AgSe2 (100) (space group No. 36) by ML-DFT (r2SCAN) => surface energy 0.2 J/m^2
ZrZn2 on 3C-SiC(001) by ML-DFT (r2SCAN) => interfacial energy 1.7 J/m^2